These calculated values have been blurred a little, so none is exact

approximate HSE06 run on HfO2 (#29), complex formed by the O vacancy and F at the O position finished: binding energy Eb ((F_O-V_O)′ from F_O• + V_O′′, energy released on pairing) = 0.1 eV
approximate HSE06 run on corundum (Al2O3), complex formed by La at the Al position and F at the O position (remark: the host may rearrange around F_O–La_Al(+3)) finished: (+2/+3) charge transition level below the CBM = 8.43 eV